To the reader: each result here is what a machine-learned model estimates the named functional would give, not a calculation or measurement. Some random noise has been added.

Method: surrogate HSE06 hybrid DFT; property: binding energy (positive if they attract) (between neutral defects); structure: the Ge-Pd pair (Ge_Si–Pd_Si) in Si; value: -0.1 eV.
Entry for the Sn3V cluster in diamond cubic elemental silicon (Fd-3m) with the Mn interstitial attached: surrogate HSE06 hybrid DFT sequential binding energy (energy with which the preformed neutral cluster holds one further neutral interstitial) = about 2.3 eV.
What does surrogate HSE06 hybrid DFT give for the stepwise interstitial binding energy of Fe at an interstitial site added to a monovacancy with two Zn substituted in its first shell in diamond-cubic germanium (remark: all defects neutral)? 2.09 eV.
For the binding energy (positive if they attract) (between neutral defects) of Ti on a lattice site complexed with Ca on a lattice site in diamond-cubic Ge, surrogate HSE06 hybrid DFT yields 2.16 eV.
Turning to a Sr–Ta defect pair (Sr_{Si}–Ta_{Si}) in Si-I, the surrogate HSE06 hybrid DFT E_b (> 0 is attractive) for neutral defects amounts to 3.4 eV.
For the interstitial trapping energy (energy before capture minus energy after, neutral charge states throughout) for Li at an interstitial site attached to a vacancy with four In on neighbouring lattice sites in α-germanium, the surrogate HSE06 hybrid DFT value is 0.83 eV.
Modelling interstitial Co attached to a monovacancy with one S substituted in its first shell in diamond-cubic Ge (Fd-3m) with surrogate HSE06 hybrid DFT, one finds that the sequential binding energy (energy with which the preformed neutral cluster holds one further neutral interstitial) is 3.1 eV.
For the Fe interstitial added to the In4V cluster in diamond cubic Si (Fd-3m, No. 227) (remark: all defects neutral), we find the surrogate HSE06 hybrid DFT interstitial-to-cluster binding energy to be about 2.0 eV.
For the attachment energy (one extra neutral interstitial joining a neutral cluster, positive if bound) of the defect in Si-I made by adding an interstitial Zn atom to the dopant-decorated vacancy Bi2V, surrogate HSE06 hybrid DFT yields 3.98 eV.
